# Machine-learning estimates (not simulated directly)

We ran ML-DFT (r2SCAN) on Mg2HF3 (space group P42/m) and found that its shear modulus G is 43.8 GPa.

When KVMo2O8 (space group P-3m1) is calculated with ML-r2SCAN+U, the shear modulus G is 22.9 GPa.